At the ML-r2SCAN+rVV10 and r2SCAN level, Lu$_{2}$Mg$_{2}$Zn$_{2}$Pb$_{4}$Se$_{11}$ (space group I$\bar{4}$, #82) shows a strongest infrared line of 174 cm-1.